Wherever a method is named below, the value is a machine-learned estimate of what it would give, not a calculation or measurement. Some random noise has been added.

Note on sodium at an interstitial site at an interface site in the Pt/Si(110) stack (remark: an idealized interface): dopant segregation energy (positive if the dopant prefers the semiconductor interior to every interface site) with estimated r2SCAN is -2.7 eV.
Using estimated r2SCAN, we find that the interface segregation energy for the Se_Ge substitutional defect at an interface site in the Ca₅Si₃/Ge(111) stack (remark: an idealized interface) is -2.44 eV.
If you need the segregation energy per atom (most stable interface position minus a position inside the semiconductor) for an interface between HfZn₂ and Si(110) containing a single copper interstitial (remark: an idealized interface), estimated r2SCAN gives -1.8 eV.
Here the energy of segregation (dopant at the optimal interface site minus dopant in the semiconductor) for a substitutional tin atom at the Si₃Ge(001) face beneath a layer of HfO₂ (remark: an idealized interface; a learned potential made the glass) is given by estimated r2SCAN as 0.11 eV.
With estimated r2SCAN, the segregation energy per dopant atom for an extra molybdenum atom between lattice sites where Ca₅Ge₃ meets Si(100) (remark: an idealized interface) is -1.5 eV.
Note on substitutional nitrogen in the interfacial region of ZrSi₂ (C49)/SiGe(110) (remark: an idealized interface): segregation energy (dopant energy at the best interface site minus that inside the semiconductor) with estimated r2SCAN is about -2.61 eV.
For a system consisting of interstitial vanadium at the interface between ErZn₁₂ and SiGe(110) (remark: an idealized interface), the estimated r2SCAN bulk-to-interface transfer energy (dopant energy at the best interface site minus that in the semiconductor) is about -1.62 eV.
Applied to the Ga/Si(111) heterointerface hosting substitutional aluminum (remark: an idealized interface), estimated r2SCAN gives the bulk-to-interface segregation energy as about -0.80 eV.
For a single selenium atom replacing Si at the interface between Ga and Si(110) (remark: an idealized interface), estimated r2SCAN gives the segregation energy (negative when the best interface site is more stable than a site inside the semiconductor) as -2.3 eV.
In the case of scandium at an interstitial site at the interface of Si(100) with an overlayer of Zr₃In (remark: an idealized interface), the interfacial dopant segregation energy from estimated r2SCAN is -2.7 eV.
Estimated r2SCAN predicts the segregation energy (best interface site versus semiconductor bulk, negative values favour pile-up) for interstitial aluminum at the interface of Ge(111) with an overlayer of Mo₃Si (A15) (remark: an idealized interface) to be about -3.5 eV.
